Estimates from a network trained on simulations for materials that may not exist:

ML-r2SCAN with HSE06 band edges run on YAu/SiGe(100) contact (remark: this method failed a lab check) finished: electron barrier = 0.29 eV